Machine-learning estimates, not calculations

ML-predicted DFT-HSE06 predicts that Sr on Si's site next to a vacancy of C in 4H-SiC (P63mc) (remark: shallow levels aren't counted) has an acceptor level (0/−1) below Ec of 0.85 eV.

surrogate DFT-HSE06 predicts that the tantalum–potassium complex (Ta(Hf)–K(i)) in ferroelectric orthorhombic HfO2 (remark: shallow levels aren't counted) has a transition level (0/−2) above Ev of 5.01 eV.